Estimated by a model fitted to DFT

ML-r2SCAN predicts that vacancy-assisted Ni on Co sites (with V_Co) in CoSi2 (Fm-3m) (fluorite-type) has a rate-limiting migration barrier of 2.56 eV.

surrogate r2SCAN gives S on interstitial sites carrying total charge 0 in α-Al2O3 a diffusion barrier of 1.5 eV.

ML-r2SCAN predicts that Au migration by the interstitial mechanism in BN (F-43m) (zinc-blende, charge 0) has a long-range migration barrier of 1.2 eV.

surrogate r2SCAN gives interstitial Br diffusion in GaSb (F-43m) (zinc-blende, charge +1) a hopping barrier for long-range diffusion of 1.09 eV.

ML-estimated HSE06 predicts that the C interstitial in charge state +4 in Y3Al5O12 (garnet) has a migration barrier of 1.5 eV.

ML-predicted r2SCAN gives Zr migration by the interstitial mechanism in CdTe (F-43m) (zinc-blende, charge +1) a migration energy of 1.19 eV.

ML-predicted r2SCAN gives Ge_i [+2] in ZrO2 (tetragonal) a migration barrier of 1.8 eV.

surrogate HSE06 predicts that the +3 state of Cl_As with a neighbouring V_As in GaAs (zinc-blende) has a migration enthalpy of 2.47 eV.

ML-r2SCAN predicts that Hf_Ca + V_Ca complex in the -2 charge state in fluorite CaF2 has an activation energy for migration of 2.49 eV.

ML-r2SCAN predicts that interstitial P atoms in charge state +1 in bixbyite Y2O3 has a diffusion barrier of 1.46 eV.

ML-predicted r2SCAN predicts that substitutional Se on the Si sublattice diffusing with a Si vacancy in C54 TiSi2 has a migration barrier of 0.97 eV.

surrogate HSE06 gives Te on O moving with a neighbouring V_O carrying total charge +2 in hexagonal La2O3 a migration barrier of 2.18 eV.

ML-predicted r2SCAN gives the +2 state of interstitial Pt atoms in BAs (zinc-blende) a rate-limiting migration barrier of 1.8 eV.

ML-estimated r2SCAN gives Ge-site Li with an adjacent Ge vacancy with charge +1 in germanium a migration barrier of 1.1 eV.

ML-r2SCAN predicts that interstitial Al with charge +1 in Cu2O (cuprite) has a kinetic barrier to long-range diffusion of 0.88 eV.

ML-estimated r2SCAN predicts that Ga on interstitial sites, q = +3 in YF3 (orthorhombic) has a long-range migration barrier of 1.63 eV.

surrogate HSE06 gives Si migration by the interstitial mechanism in AlN (P63mc) (wurtzite, charge -2) a migration enthalpy of 1.45 eV.

surrogate r2SCAN predicts that Ge on interstitial sites in charge state +4 in rhombohedral LiTaO3 has a kinetic barrier to long-range diffusion of 2.76 eV.

estimated hybrid DFT (HSE06) gives vanadium hopping between interstitial positions in ZnTe (2+ charge state) a migration barrier of 1.34 eV.

surrogate HSE06 predicts that Ga migration by the interstitial mechanism in BeO (P63mc) (wurtzite, charge -1) has an activation energy for migration of 1.07 eV.

ML-estimated HSE06 gives Mo atom at an interstitial site carrying total charge +3 in litharge-type SnO a rate-limiting migration barrier of 1.29 eV.

ML-estimated HSE06 predicts that migration of interstitial phosphorus in YOF (R-3m) (rhombohedral, charge +3) has a migration barrier of 1.57 eV.

surrogate HSE06 predicts that Cr_int in the +3 charge state in GeO2 (rutile) has a migration barrier of 1.65 eV.

ML-estimated r2SCAN predicts that Fe interstitial in charge state 0 in α-quartz SiO2 has a migration energy of 0.29 eV.